Surrogate-model predictions

[ML-estimated HSE] beta-Ga2O3, pair made of Cl at an interstitial site and a P-on-O substitution (remark: shallow levels aren't counted): acceptor ionization energy (0/-1) = 3.63 eV
[surrogate HSE] InGaZnO4 (indium gallium zinc oxide) (P2/m, #10), pair made of Co at an interstitial site and an Y-on-Ga substitution, chemically ordered alloy (remark: shallow levels aren't counted): (+2/+1) thermodynamic transition level above the valence band edge = 1.94 eV
[ML-predicted HSE] diamond-cubic Ge, pair made of a substitutional Zn dopant and a substitutional Au dopant: binding energy E_b (neutral pair from neutral constituents, > 0 is attractive) = 0.98 eV
[surrogate r²SCAN] rutile SnO2 (P42/mnm, #136), vacancy-assisted diffusion of substitutional As on Sn sites, triply negative: migration barrier = 2.86 eV
[surrogate r²SCAN] ZnS (F-43m), Ta migration by the interstitial mechanism, zinc-blende, charge 0: migration barrier = 1.16 eV
[ML-estimated HSE] 2H-MoS2 (P63/mmc, #194), pair made of a Ga-on-Mo substitution and a Ca-on-Mo substitution: binding energy E_b (Fermi energy at the valence band edge, > 0 is attractive) = 1.12 eV
[surrogate HSE] polar orthorhombic HfO2 (Pca21, #29), pair made of a Se-on-O substitution and a La-on-Hf substitution (remark: shallow levels aren't counted): (+1/-1) thermodynamic transition level above the valence band edge = 2.04 eV
[ML-HSE] 2H-AlN, pair made of Co at an interstitial site and a Mn-on-Al substitution: binding energy E_b ((Mn(Al)-Co(i))^0 from Mn(Al)^-1 + Co(i)^+1, > 0 is attractive) = 1.11 eV
[ML-estimated HSE] c-In2O3, pair made of Ni at an interstitial site and a Ti-on-In substitution: binding energy E_b ((Ti(In)-Ni(i))^+2 from Ti(In)^+1 + Ni(i)^+1, > 0 is attractive) = -0.27 eV
[surrogate HSE] GeO2 (P42/mnm), vanadium migration by the interstitial mechanism, rutile, charge +1: migration barrier = 1.01 eV
[ML-estimated HSE] wurtzite ZnO, pair made of interstitial Zn and a F-on-O substitution (remark: shallow levels aren't counted): (+3/+1) thermodynamic transition level above the valence band edge = 2.13 eV
[ML-HSE] cubic diamond (C), pair made of a substitutional O dopant and a substitutional Au dopant: binding energy E_b ((Au(C)-O(C))^-3 from Au(C)^-2 + O(C)^-1, > 0 is attractive) = 3.79 eV
[ML-predicted HSE] monoclinic ZrO2 (P21/c, #14), pair made of interstitial O and a S-on-O substitution (remark: shallow levels aren't counted): (+2/0) thermodynamic transition level above the valence band edge = 2.54 eV
[ML-estimated HSE] MgO (Fm-3m), La on Mg's site next to interstitial Fe (remark: shallow levels aren't counted): (+1/0) thermodynamic transition level above the valence band edge = 6.36 eV
[surrogate HSE] zinc-blende GaAs (F-43m), W on Ga's site next to interstitial Li (remark: shallow levels aren't counted): (+2/+1) thermodynamic transition level above the valence band edge = 0.66 eV
[estimated r²SCAN] bcc Mo (Im-3m, #229), vacancy-assisted diffusion of substitutional Br on Mo sites: migration barrier = 1.48 eV
[ML-predicted HSE] alpha-quartz SiO2 (P3221, #154), pair made of a Zn-on-Si substitution and a N-on-O substitution (remark: shallow levels aren't counted): (-1/-2) thermodynamic transition level below the conduction band edge = 3.24 eV
[surrogate HSE] beta-SiC, pair made of a Cr-on-C substitution and an Al-on-Si substitution (remark: shallow levels aren't counted): (+1/0) thermodynamic transition level above the valence band edge = 1.64 eV
[ML-estimated HSE] zincblende CdTe (F-43m, #216), pair made of a Ta-on-Cd substitution and a Nb-on-Cd substitution: binding energy E_b (Fermi energy at the conduction band edge, > 0 is attractive) = 0.09 eV
[ML-estimated HSE] β-Si3N4, pair made of a C-on-Si substitution and an As-on-Si substitution: binding energy E_b ((As(Si)-C(Si))^+1 from As(Si)^+1 + C(Si)^0, > 0 is attractive) = 0.34 eV
[ML-predicted HSE] Si2N2O (Cmc21), Sb on Si's site next to interstitial Cl (remark: shallow levels aren't counted): (+1/0) thermodynamic transition level above the valence band edge = 1.5 eV
[surrogate HSE] wurtzite GaN (P63mc, #186), pair made of a Cu-on-Ga substitution and a Be-on-Ga substitution: binding energy E_b ((Be(Ga)-Cu(Ga))^-3 from Be(Ga)^-1 + Cu(Ga)^-2, > 0 is attractive) = -0.84 eV
[ML-r²SCAN] bcc W (Im-3m, #229), vacancy-assisted diffusion of substitutional B on W sites: migration barrier = 1.85 eV
[ML-estimated r²SCAN] zincblende ZnTe (F-43m, #216), interstitial Co diffusion, net charge 0: migration barrier = 0.29 eV